Estimates, from a fitted model

For each compound: ML-estimated band gap [eV]; ML-estimated thermal conductivity [W m⁻¹ K⁻¹]
Rb2Gd2Nb2Se9 is 1.4, 0.77
K2TiBr2Cl4 is 2.0, 0.69
Ca0.72Sr0.28MnS3 is 1.5, 1.45
P-31c AgTe3S6 is 1.6, 0.92
C0.1N1.9 is 7.0, 1.85
Ca3Mn2TeO9 is 1.7, 2.44
SrAlSnH is 0.54, 3.87
C2/c RbHo2SbS7 is 2.1, 0.86
P21 Cd2(SbS3)(SH) is 2.2, 0.95
GeSb is 0.63, 17.5
SrV2SeO8 is 2.4, 1.73
Cd4H4C2I3N5 is 3.3, 1.18
GaAgGe3Te8 is 0.65, 0.67
AgSbPbSe3 is 0.76, 0.353
BaSiGa2Se6 is 2.8, 0.65
LiGa0.9In0.1Te2 is 2.0, 3.36
Ru2CuO6 is 0.17, 9.9
BN0.9O0.1 is 5.4, 58
OsSbS0.75Se0.25 is 0.9, 6.9
SrS0.6Se0.4 is 3.9, 5.6
Zn0.97Fe0.03F2 is 7.2, 5.7
BaLiBiS3 is 1.5, 0.65
Pb0.7Sn0.3O2 is 1.7, 13.2
KScW3S8 is 1.1, 3.43